Rough figures, taken from calculations and perturbed at random

Task: estimate the approximate HSE result for Zn-vacancy-assisted migration of Zn-site Li in zinc-blende ZnTe (-3 charge state) (remark: The guest and the vacancy have formal charges of one sign, so they may repel, and be kept together only by the definition).
Answer: migration barrier (in all three dimensions) 1.06 eV

Task: estimate the approximate r²SCAN result for O-vacancy-assisted migration of O-site F in tetragonal TiSrO3 (+3 charge state) (remark: The guest and the vacancy have formal charges of one sign, so they may repel, and be kept together only by the definition).
Answer: migration barrier (in all three dimensions) 0.56 eV